Crystal, Space group, Method, ε2^inter(1.25 eV)
tetragonal ZnAsAl, I4mm, ML-r2SCAN, 22.0